Estimated by a model fitted to DFT

[estimated r2SCAN+rVV10] Cu3NbS4(100) [P-43m]/RbLaO2(10-14) [R-3m] interface: separation work = 1.09 J m-2
[estimated r2SCAN+rVV10] P213 PtAl(100) on P213 RuSi(100) (remark: this method failed a lab check: work of separation): separation work = 3.53 J m-2
[estimated r2SCAN+rVV10] NbB2(0001) [P6/mmm]/YMg(110) [Pm-3m] interface: separation work = 4.06 J m-2
[estimated r2SCAN+rVV10] Fm-3m PbSe(100) on P4/nmm NdOCl(001): separation work = 0.25 J m-2